Compound; Symmetry; Functional; Modulus of rigidity [GPa]
TiCs₂F₆; No. 164; ML-r²SCAN+U+rVV10; 14